Machine-learning estimates, not calculations

I-42d ZnSnSb2(101) on I-42m Zr3GeO8(101) was studied in ML-predicted r²SCAN+rVV10, where its work of separation equals 1 J/m².